Compound & Symmetry & Theory & Static dielectric constant \\
\hline
cubic Ba$_{3}$Si$_{2}$Sb$_{4}$P$_{2}$ & Fm-3m & ML-DFT-r2SCAN & 17.8 \\